Machine-learning estimates for real and hypothetical materials (not simulated directly):

Crystal & Method & Remark & Work of separation [J m-2] \\
\hline
I41/a HfGeO4(001) on Imm2 SrSi6N8(100) & ML-r²SCAN+rVV10 & this method failed a lab check & 2.4 \\
CuI(0001)B [P6_3mc] with a KHoS2(0001) [R-3m] overlayer, coincidence cell 2 & ML-r²SCAN+rVV10 & this method failed a lab check & 0.4 \\
Fm-3m CaTe(100) on Pm-3m BaZrO3(100) & ML-r²SCAN+rVV10 & this method failed a lab check & 0.9 \\
AlSb(111)A [F-43m] with an As(0001) [R-3m] overlayer, coincidence cell 2 & ML-r²SCAN+rVV10 & this method failed a lab check & 0.6 \\
Fm-3m Al(111) on Pnma LaAsTe(100) & ML-r²SCAN+rVV10 & this method failed a lab check & 0.8 \\
RbCl(100) [Fm-3m] with a LaNbO4(110) [C2/c] overlayer, coincidence cell 2 & ML-r²SCAN+rVV10 & this method failed a lab check & 0.5 \\
P4132 Ta3Al2C(110) on I-42d AgAlSe2(101), fit 2 & ML-r²SCAN+rVV10 & this method failed a lab check & 2.0 \\
BeSe(110) [F-43m] with a ScN(100) [Fm-3m] overlayer & ML-r²SCAN+rVV10 & this method failed a lab check & 0.5 \\
CuInTe2(110) [I-42d] with a PrH2(110) [Fm-3m] overlayer & ML-r²SCAN+rVV10 & this method failed a lab check & 1.5 \\
Ba3W2O9(01-12) [R-3c] with a NiMnSb(111) [F-43m] overlayer & ML-r²SCAN+rVV10 & this method failed a lab check & 1.0 \\
CuTe(001) [Pmmn] with a TaO2(110) [P4_2/mnm] overlayer & ML-r²SCAN+rVV10 & this method failed a lab check & 0.5 \\
InGaSb2(100) [P-4m2] [zincblende (110)] with a Sr2Ge(001) [Pnma] overlayer & ML-r²SCAN+rVV10 & this method failed a lab check & 1.1 \\
Pm-3m NiAl(110) on Fd-3m Si(100) & ML-r²SCAN+rVV10 & this method failed a lab check & 2.4 \\
MoTe2(0001) [P6_3/mmc] with a MoP(0001) [P-6m2] overlayer & ML-r²SCAN+rVV10 & this method failed a lab check & 1.8 \\
Fm-3m Ir(111) on Pm-3m BaNbO3(100) & ML-r²SCAN+rVV10 & this method failed a lab check & 3.0 \\
Pt(110) [Fm-3m] with a TaSi2(10-10) [P6_422] overlayer & ML-r²SCAN+rVV10 & this method failed a lab check & 5.4 \\